Approximate values from a learned model for possibly hypothetical materials:

Within ML-r²SCAN, Co84Ni16 amorphous alloy (remark: a learned potential made the glass) is found to have a density of 8.90 g/cm³.
Within ML-r2SCAN+rVV10, a-TiO0.78N0.81 (remark: a learned potential made the glass) is found to have a density of 4.23 g/cm³.
Y3CrIr3Sn2 in P-62m was studied in ML-r²SCAN, where its shear modulus equals 53 GPa.
NaCd6Al5As4S8 in R3m was studied in ML-r2SCAN+rVV10, where its bulk modulus equals 61 GPa.
amorphous Si61Ta34Cu5 oxide was studied in ML-r2SCAN+rVV10 (remark: a learned potential made the glass), where its Young's modulus equals 70 GPa.
SrV2O6 in C2/c was studied in ML-r2SCAN+U, with HSE06's ε∞, where its static dielectric constant equals 6.9.
Within ML-r2SCAN+rVV10, Hf(10-11) on top of β-W(100) (remark: this method failed a lab check) is found to have a work of separation of 5.45 J/m².
Within ML-r2SCAN with hybrid band edges, the InGaP2–a-Si0.5Ti0.5O1.71N0.19 interface (remark: a learned potential made the glass; this method failed a lab check) is found to have an electron barrier of 1.41 eV.
Within ML-r2SCAN+rVV10, a-Te36In34Si16Ge14 (remark: a learned potential made the glass) is found to have a formation energy of -0.09 eV/atom.
CaGeTe2 in Pm was studied in ML-r²SCAN, where its shear modulus equals 21.1 GPa.
Sr3In2P4 in Pnnm was studied in ML-r²SCAN (remark: without LO-TO splitting), where its highest zone-center phonon frequency equals 313 cm⁻¹.
RbSr15MgSc7Nb8O48 in R3m was studied in ML-r²SCAN, where its bulk modulus equals 158 GPa.
Within an ML model of a dielectric-dependent hybrid with spin–orbit coupling, the CaZrO3/SrHfO3 interface (substrate: KTaO3(001)) (remark: this method failed a lab check) is found to have an electron barrier from the first layer into the second of 0.18 eV.
Within ML-r²SCAN, Cs4Zn3F10 in Cmce is found to have a predicted band gap of 5.55 eV.
a-Ge0.9Mg0.07Ti0.03O1.03N0.6 was studied in ML-r²SCAN (remark: a learned potential made the glass), where its formation energy equals -1.54 eV/atom.
Within ML-r²SCAN, Er(SeO3)F in Pnma (at 300 K) is found to have an isotopically pure lattice thermal conductivity of 2.76 W/(m K).
Within ML-r2SCAN with HSE06 band edges, a substitutional F impurity at the O site in orthorhombic BiVO4 (remark: further charges may be stable) is found to have a transition level above valence band (+1/0) of 2.52 eV.
BaBi2N2 in R-3m was studied in ML-r2SCAN+rVV10, where its formation energy equals -0.22 eV per atom.
The (110) facet of YV4O8 in Imm2 was studied in ML-RPBE, where its adsorption energy of H by RPBE equals -0.11 eV.
Within ML-r²SCAN, Ca2Pd5Ga5 in Pmmm is found to have a formation energy of -0.73 eV per atom.
In0.75Ga0.25As0.4375P0.5625/In0.3125Al0.5Ga0.1875As on GaAs0.375Sb0.625(001) was studied in ML-HSE06 with spin–orbit coupling (remark: this method failed a lab check), where its electron barrier from the first layer into the second equals 0.38 eV.
Within ML-r²SCAN, Zn2SSe in P-4m2 is found to have a formation energy of -0.90 eV per atom.
Within ML-DD-r2SCANH with spin-orbit coupling, SeIn2I2 in P-3m1 is found to have a predicted band gap of 1.75 eV.
K5Al14Fe15Se21S17 in P63mc was studied in ML-r2SCANh, where its formation energy equals -1.00 eV per atom.
K3SrCd2F9 in P-3m1 was studied in ML-HSE, where its predicted band gap equals 6.03 eV.
Within ML-r2SCAN+rVV10, RbK2Tl3Cl6 in C2/m is found to have a hole mass of 3.07 m_e.
Within ML-r²SCAN, the (010) surface of Mg5O6 in C2/m is found to have an adsorption energy of S by r2SCAN of -0.45 eV.
CoAlGa2 in Fm-3m was studied in ML-r²SCAN, where its bulk modulus equals 122 GPa.
Within ML-r2SCAN+rVV10 with HSE06 band edges, a film of B6O(10-11) on CaH2(001) is found to have a valence offset (film less substrate) of 1.27 eV.
Pnma PtGe(101) on Fddd RuGa2(010) was studied in ML-r2SCAN+rVV10 with HSE06 band edges (remark: this method failed a lab check), where its electron barrier equals 0.78 eV.
Within ML-HSE, KNa2GdI6 in R3 is found to have a predicted band gap of 4.18 eV.
Sc2MnSi2 in P4/mbm was studied in ML-r²SCAN, where its shear modulus equals 80 GPa.